tetragonal intermetallic PdCo4Pt4 (2 1 1) surface in #139 by ML-r²SCAN => vacuum work function 4.80 eV
GeMg2In in Fm-3m by ML-r²SCAN => intrinsic resistivity at 300 K 15.6 uOhm cm
triclinic LaHoZrO4Te in #2 by ML-DD-r2SCANH (remark: 4f levels left out) => predicted VBM–CBM gap 2.52 eV
monoclinic intermetallic Hf4ZrMo in #12 by ML-r²SCAN => shear modulus μ 54 GPa
cubic intermetallic LiAg2In in #225 by ML-r²SCAN => enthalpy of formation -0.22 eV atom⁻¹
tantalum yttrium oxide glass (Ta0.8Y0.2O2.3) by ML-r2SCAN+rVV10 (remark: a learned potential made the glass) => density 7.32 g/cm3
Na6Mg3Sb2H6 in P21/m by ML-r²SCAN => electron effective mass m* 0.45 m_0
CuPd(110)/Ca-ended orthorhombic perovskite-structured CaTiO3(010) by ML-r2SCAN+rVV10 (remark: this method failed a lab check) => ideal work of separation 1.10 J/m²
stannite-type Cu2HgSnTe4, one mercury and one copper atom with their lattice sites swapped, charge: 0 by ML-r2SCAN+rVV10 => formation energy of a close antisite pair 0.19 eV
orthorhombic rubidium molybdenum bromide Rb5Mo2Br2 in #64 by ML-HSE => predicted VBM–CBM gap 0.00 eV
monoclinic SnSiAs2 (1 0 0) surface in #10 by ML-r2SCAN+rVV10 => IP 5.32 eV
orthorhombic titanium cobalt zinc antimonide TiCoZnSb2 in #39 by ML-r2SCAN+rVV10 (remark: without LO-TO splitting) => top zone-centre optical mode 277 cm⁻¹
AlAs(110)/KMgF3(110) junction by ML-r2SCAN+rVV10 (remark: this method failed a lab check) => ideal work of separation 1.19 J/m²
bilayer TcO3F by ML-r2SCAN+rVV10 (remark: this method failed a lab check) => W_sep 0.277 J/m²
orthorhombic silver bismuth bromide AgBiBr4 (0 1 0) surface in #65 by ML-r²SCAN => IP 6.36 eV
monoclinic rubidium metaarsenite in #15 by ML-r2SCAN+rVV10 => bulk modulus 26.6 GPa
Cs2Ti2Zn2TeSe7 in P21/c, at 300 K by ML-r2SCAN+rVV10 => monoisotopic lattice thermal conductivity 0.44 W/(m K)
amorphous Si66Ba23B11 oxide by ML-r²SCAN (remark: a learned potential made the glass) => DC dielectric constant 6.74
rhombohedral scandium vanadium oxide ScVO3 in #148 by ML-r2SCAN+U => electron effective mass m* 8.1 m_0
S-Ge-Te glass (44 at.% Ge and 6 at.% Te, balance S) by ML-HSE (remark: a learned potential made the glass) => predicted electronic gap not counting tail states 2.16 eV
In(101) on Y2Si2O7(111) (thortveitite structure) by ML-r2SCAN+rVV10 (remark: this method failed a lab check) => ideal work of separation 0.50 J/m²
tetragonal thorium platinum carbide Th6PtC4 in #115 by ML-r²SCAN => shear modulus μ 47.2 GPa
Hf5Sn3O16 in P3121 by ML-r²SCAN => bulk modulus 203 GPa
In0.375Ga0.625As0.3125P0.6875–In0.1875Al0.6875Ga0.125P heterointerface on a (001) GaAs substrate by ML-HSE06 + SOC (remark: this method failed a lab check) => conduction band step from In0.375Ga0.625As0.3125P0.6875 to In0.1875Al0.6875Ga0.125P -0.12 eV
monoclinic intermetallic La2Mg3Co2 in #12 by ML-PBEsol + SOC => intrinsic resistivity at 300 K 89 uOhm cm
Mn in Im-3m, dilute Ca solute by ML-r²SCAN => dissolution energy from the elemental solute 2.07 eV
hexagonal Mg3(LaO3)(OH)3 in #187 by ML-r2SCAN+rVV10 => predicted VBM–CBM gap 3.53 eV
monoclinic zinc cadmium telluride Zn2CdTe3 (0 1 0) surface in #9 by an ML model of the study of adsorption in HSE06+D4 (starting from r2SCAN's structures) => adsorption energy E_ads of CO calculated using HSE06 with the D4 dispersion correction -0.38 eV
orthorhombic Rb2SiAs2 in #72 by ML-HSE => predicted VBM–CBM gap 1.72 eV
Mg2NiIrO6 in P4/nmm by ML-r2SCAN+U => intraband plasma frequency 0.91 eV
monoclinic magnesium nickel arsenide MgNi2As2 in #12 by ML-r²SCAN => predicted VBM–CBM gap 0.00 eV
Y2BiO2(101)/BaSnO3(110) junction, fit 2 by ML-r2SCAN+rVV10 (remark: this method failed a lab check) => ideal work of separation 1.85 J/m²